## LaRh₃P [Pm3̄m]
ML-DFT-r2SCAN results
remark: without LO-TO splitting
ω_max(Γ): 326 cm^-1

## Li₃LaTe₃As₄ [P1̄]
ML-r2SCAN+rVV10 results
remark: without LO-TO splitting
ω_max(Γ): 346 cm^-1

## Lu2Sc2Te3Se2S2 [P-1]
ML-DFT-r2SCAN results
remark: without LO-TO splitting
ω_max(Γ): 303 cm^-1

## CaCu5-type SrPt₅
ML-DFT-r2SCAN results
remark: without LO-TO splitting
ω_max(Γ): 213 cm^-1

## strontium gallate (SrGa₂O₄) [P2₁/m]
ML-r2SCANh results
remark: without LO-TO splitting
ω_max(Γ): 663 cm^-1

## Y2NBr3 [C2/m]
ML-DFT-r2SCAN results
remark: without LO-TO splitting
ω_max(Γ): 554 cm^-1

## Si8C7 [C222]
ML-DFT-r2SCAN results
remark: without LO-TO splitting
ω_max(Γ): 931 cm^-1

## AgScTi₂O₆ [Pmc2₁]
ML-PBE0 results
remark: without LO-TO splitting
ω_max(Γ): 812 cm^-1

## Bi2Mg3O6 [C2/m]
ML-DFT-r2SCAN results
remark: without LO-TO splitting
ω_max(Γ): 636 cm^-1

## YCuIr₂O₈ [I4̄]
ML-DFT-HSE06 results
remark: without LO-TO splitting
ω_max(Γ): 770 cm^-1

## Ca₂Gd₃Mg₈O₁₄ [Cm]
ML-DFT-r2SCAN results
remark: without LO-TO splitting
ω_max(Γ): 628 cm^-1

## potassium germanium fluoride (K₂GeF₆) [C2/c]
ML-DFT-r2SCAN results
remark: without LO-TO splitting
ω_max(Γ): 642 cm^-1

## Li4Hf3C2N8 [Cmcm]
ML-DFT-r2SCAN results
remark: without LO-TO splitting
ω_max(Γ): 2206 cm^-1

## Hf₂(CN₂)F₆ [P4₂/mcm]
ML-r2SCANh results
remark: without LO-TO splitting
ω_max(Γ): 2266 cm^-1

## YAg(SO₄)₂ [P2₁/m]
ML-DFT-r2SCAN results
remark: without LO-TO splitting
ω_max(Γ): 1260 cm^-1

## K2MgHfS4 [P2/m]
ML-r2SCAN+rVV10 results
remark: without LO-TO splitting
ω_max(Γ): 346 cm^-1

## FeGeO3 [C2/c]
ML-r2SCAN+U results
remark: without LO-TO splitting
ω_max(Γ): 829 cm^-1

## C₆H₂₂N₄OS₃Sn [P1̄]
ML-DFT-r2SCAN results
remark: without LO-TO splitting
ω_max(Γ): 3531 cm^-1

## MgTi2MnO5 [P3]
ML-r2SCAN+U results
remark: without LO-TO splitting
ω_max(Γ): 644 cm^-1

## Tm3NiGaS7 [P63]
ML-DFT-r2SCAN results
remark: without LO-TO splitting
ω_max(Γ): 395 cm^-1

## ZnScOW [P4/nmm]
ML-DFT-r2SCAN results
remark: without LO-TO splitting
ω_max(Γ): 475 cm^-1

## CsCr₅S₈ [C2/m]
ML-DFT-r2SCAN results
remark: without LO-TO splitting
ω_max(Γ): 378 cm^-1

## KY₂NiO₄ [C2/m]
ML-r2SCAN+U results
remark: without LO-TO splitting
ω_max(Γ): 622 cm^-1

## ZnNi₂TeO₆ [R3]
ML-r2SCAN+U results
remark: without LO-TO splitting
ω_max(Γ): 698 cm^-1

## KRb₇Ni₈F₂₄ [P1̄]
ML-r2SCAN+U results
remark: without LO-TO splitting
ω_max(Γ): 507 cm^-1

## Ra2YBiO6 [Fm-3m]
ML-r2SCAN+U results
remark: without LO-TO splitting
ω_max(Γ): 688 cm^-1

## In9Fe2Ge2B [Fmmm]
ML-DFT-r2SCAN results
remark: without LO-TO splitting
ω_max(Γ): 473 cm^-1

## AcLa3As4O16 [R3m]
ML-DFT-r2SCAN results
remark: without LO-TO splitting
ω_max(Γ): 878 cm^-1

## MgCd₃Te₄ [I4̄2m]
ML-HSEsol results
remark: without LO-TO splitting
ω_max(Γ): 254 cm^-1

## Al₄CoO₉ [P2/c]
ML-DFT-r2SCAN results
remark: without LO-TO splitting
ω_max(Γ): 851 cm^-1

## Ca₂Ta₃O₈ [C2/m]
ML-DFT-HSE06 results
remark: without LO-TO splitting
ω_max(Γ): 721 cm^-1

## Gd₂O₂BrCl [P4mm]
ML-r2SCAN+rVV10 results
remark: without LO-TO splitting
ω_max(Γ): 503 cm^-1